Compound & Symmetry & Theory & Estimated bandgap [eV] \\
\hline
triclinic BaSr$_{3}$Ge$_{4}$Pb$_{4}$O$_{20}$ & P-1, #2 & ML-HSE06 hybrid DFT & 2.52 \\